Estimated by a model fitted to DFT

Formula	Functional	Remark	Work of separation [J/m2]
AgMg(110) bonded to V2C(110)	ML-estimated r2SCAN+rVV10	this method has passed no lab check, and failed one on pairs that react	2.6
Ni3Sn4(100)/Zr2Ni(101) junction	ML-estimated r2SCAN+rVV10	-	3.8
LaCuO3(01-12)/MoN(10-10) junction	ML-estimated r2SCAN+rVV10	-	4.8
Fm-3m LiI(100) on P213 OsSi(100)	ML-estimated r2SCAN+rVV10	-	1
NiGe(011)/Ni3B(001) junction	ML-estimated r2SCAN+rVV10	-	4.3
MoSi2(110)/CaS(100) junction	ML-estimated r2SCAN+rVV10	this method failed a lab check: work of separation	1.1
Cmcm BaPd(010) on P63/mmc MnSb(10-10)	ML-estimated r2SCAN+rVV10	-	1.2
Im-3m W(100) on P63mc Ru7B3(11-20)	ML-estimated r2SCAN+rVV10	-	6.1
Rb2PtCl6(111)/InSe(0001) (P6_3/mmc) junction	ML-estimated r2SCAN+rVV10	-	0.2
Fd-3m LaRu2(110) on P-3m1 Ta2C(01-11)	ML-estimated r2SCAN+rVV10	-	4
SrSn(001)/Zr5Te4(110) junction	ML-estimated r2SCAN+rVV10	-	0.8
P63/mmc PdTe(0001) on Pm-3n W(100)	ML-estimated r2SCAN+rVV10	-	3.9
rhombohedral GeTe(11-20)/YFeO3(001) junction	ML-estimated r2SCAN+rVV10	-	0.9
TiAl(001)/ThCl4(101) junction	ML-estimated r2SCAN+rVV10	this method failed a lab check: work of separation	1.2
ScNi2(100)/Ga3PO7(11-20) junction	ML-estimated r2SCAN+rVV10	this method failed a lab check: work of separation	4.1
P4/mmm MnPt(110) on P-6m2 MoC(11-20)	ML-estimated r2SCAN+rVV10	-	3.6